Learned estimates of DFT results for possibly hypothetical materials (not calculations).

At the ML-r2SCAN+U and HSE06 level, MgMnAl2O6 in R3 shows a size of hydrostatic d of 0.52 pC/N.

According to ML-r2SCAN, HfGeO4 in #119 has a size of hydrostatic d of 0.00 pC/N.

At the ML-r2SCAN level, sodium strontium bismuth antimonide (Na3Sr3Bi2Sb) in #189 shows a size of hydrostatic d of 0.08 pC/N.

At the ML-PBEsol+U level, beryllium iron fluoride (BeFeF4) in #36 shows a size of hydrostatic d of 0.79 pC/N.

At the ML-r2SCAN level, ZnBAlSe4 in #82 shows a size of hydrostatic d of 0.06 pC/N.

According to ML-r2SCAN, Cd2Te2MoSeO9 in #4 has a size of hydrostatic d of 6.66 pC/N.

At the ML-r2SCAN level, Al2Si2O7 in #1 shows a size of hydrostatic d of 1.05 pC/N.

According to ML-r2SCAN, lutetium gadolinium oxide (Lu5Gd11O24) in #1 has a size of hydrostatic d of 0.17 pC/N.